Estimated by a model fitted to DFT

According to surrogate HSE06 hybrid DFT, the C-F pair (C_{i}–F_{C}) in 4H-silicon carbide (space group P63mc) (remark: shallow levels aren't counted) has a transition level above valence band (+1/0) of 2.19 eV.